Estimated by a model fitted to DFT

[ML-HSE06] monoclinic HfO2, 1NN complex of Be at a site normally held by Hf with Y occupying one Hf site (remark: shallow levels aren't counted): 0/-1 thermodynamic level below the CBM = 4.71 eV